Properties predicted by machine learning for possibly hypothetical materials (not calculations):

Ti2Zn3CN6 [P32], (10-12) surface, from the bulk band edges by ML-HSE06 → ionization potential 5.78 eV
Bi11GaF36 [C2], (11-1) surface, from the bulk band edges by ML-HSE06 → ionization potential 8.89 eV
(10-11)-oriented Tl2ReF6 surface [#164], from the bulk band edges by ML-HSE06 → ionization potential 6.75 eV
(1 1 0)-oriented Mn2V2O7 surface [#12], from the bulk band edges by ML-HSE06 → ionization potential 6.84 eV
(0 0 1)-oriented Cu8V7WO32 surface [#1], from the bulk band edges by ML-HSE06 → ionization potential 8.21 eV
(11-20)-oriented Ba3ErRhO6 surface [#167], from the bulk band edges by ML-HSE06 (remark: 4f levels left out) → ionization potential 3.29 eV
MgAl3PTe4 [P1], (10-1) surface, from the bulk band edges by ML-r2SCAN+rVV10 → ionization potential 5.85 eV
(1 0 -2)-oriented LiCaBO3 surface [#14], from the bulk band edges by ML-r2SCAN → ionization potential 5.46 eV
AlZr2O4(AsO4) [#82], (1 0 2) face, from the bulk band edges by ML-HSE06 → ionization potential 8.37 eV
(11-20)-oriented AlGeO3 surface [#162], from the bulk band edges by ML-r2SCAN → ionization potential 7.80 eV
GaYSe3 [Pnma], (102) surface, from the bulk band edges by ML-r2SCAN+rVV10 → ionization potential 6.04 eV
(1 1 0)-oriented MgMoF8 surface [#124], from the bulk band edges by ML-r2SCAN → ionization potential 10.32 eV
(1 1 0)-oriented ZnSeO4 surface [#62], from the bulk band edges by ML-HSE06 → ionization potential 9.65 eV
C4H9N3O6 [P1], (01-1) surface, from the bulk band edges by ML-r2SCAN → ionization potential 6.57 eV
(0 0 1)-oriented CaAg2MnP2O8 surface [#15], from the bulk band edges by ML-HSE06 → ionization potential 6.47 eV
(0 0 1)-oriented Na2MnF5 surface [#14], from the bulk band edges by ML-r2SCAN+U+rVV10 → ionization potential 6.29 eV